Note: every value here is a machine-learned estimate of the named method's result; none was calculated or measured. Some random noise has been added.

The value we adopt for the surrogate r2SCAN relaxed work of separation (cost per unit area of detaching the film, with the impurity on the more favourable face) of the interface between Ca(111) and N-ended ε-Fe2N-type Ta2N(11-21) containing a sheet density of 1.3e15 H atoms per cm² (remark: not checked against measurements) is about 0.7 J/m2.
System: the Al_i defect paired with the Al interstitial at nearest-neighbour distance in germanium (remark: all defects neutral); functional: surrogate HSE06; binding energy: about 1.1 eV.
As for the nearest-neighbour pair of substitutional Cu on the Si site and the Be-on-Ge substitution in SiGe (F-43m), the pair binding strength (energy by which the neutral pair lies below its separate neutral constituents) with surrogate HSE06 comes out at 0.3 eV.
As for interstitial O taken up by the O monovacancy in SnO (P4/nmm) (remark: all defects neutral), the pair binding energy with surrogate HSE06 comes out at about 3.09 eV.
The surrogate r2SCAN segregation energy per atom (most stable interface position minus a position inside the semiconductor) for the NiAl/Ge(110) heterointerface hosting an interstitial vanadium atom (remark: an idealized interface) is -2.7 eV.
In the case of a vacancy with two Se on neighbouring lattice sites in Ge after capturing an extra O atom between lattice sites, the trap binding energy (last interstitial only, all species neutral, positive if trapped) from surrogate HSE06 is 1.51 eV.
If you need the pair binding strength (energy by which the neutral pair lies below its separate neutral constituents) for the first-neighbour pair formed by Ba on the Si sublattice and Br substituting for Si in Si, surrogate HSE06 gives about 3.0 eV.
Evaluating the work of separation after relaxation for K(110) on LaAlO3(11-20) (rhombohedral perovskite structure) with 1.67 ML of Cl between them (remark: not checked against measurements) with surrogate r2SCAN gives about 0.4 J/m².
The surrogate HSE06 neutral-state binding energy for an interstitial Ru atom adjacent to the Cl_S substitutional defect in bulk 2H-MoS2 is 0.3 eV.
With surrogate HSE06, the association energy (energy released on pairing, with all species neutral) for a single Si atom replacing O paired with an extra Ni atom between lattice sites at nearest-neighbour distance in rhombohedral LaAlO3 is 3.8 eV.
